ML-r²SCAN+rVV10 predicts that C12H24HgSn2O6 [C2/m] has a cohesive energy E_c including the spin-orbit interaction of 4.21 eV/atom.

ML-r2SCAN predicts that the (001) surface of YInTe3 [Pnma] has an isotropic surface stress f (tensile positive) of 0.35 N/m.

ML-r2SCAN predicts that Cs6Rb2HfSnO8 [P42/nnm] has a longitudinal sound velocity v_L of 3.18 km/s.

ML-r2SCAN predicts that Pt2RhGe [Fmmm] has a width of the energy range where the principal components of Re ε differ in sign of 0.000 eV.

ML-r²SCAN+rVV10 gives the RbLaSe2(10-14) [R-3m]/yttrium scandate (001) [Pnma] interface, coincidence cell 3 an interfacial dipole energy of -0.49 eV.

ML-r2SCAN predicts that Ra2Cu2PO4 [P2] (300 K) has a 50% thermal conductivity accumulation frequency of 30.6 1/cm.

ML-r²SCAN shifted to the HSE06 gap + SOC predicts that Na2TeO2Se2 [C2/m] has an ideal PCE at 0.5 μm absorber thickness (direct transitions only) of 20.4 %.

ML-r2SCAN gives V5Si2 [C2/m] a maximum spin moment within an atomic sphere of 0.56 μB.